{"formula": "C₈H₁₅N₃O₃Mo", "sg": "P1̄", "xc": "ML-r2SCAN+rVV10", "volumetric mass density [g cm⁻³]": 1.77}
{"formula": "W3Au2Ga2", "sg": "R-3m", "xc": "ML-r2SCAN", "volumetric mass density [g cm⁻³]": 15.5}